Si channel with an a-B2Si2O7 dielectric / ML-r2SCAN with hybrid band edges (remark: a learned potential made the glass; this method failed a lab check) / conduction band offset (insulator relative to the semiconductor) 3.53 eV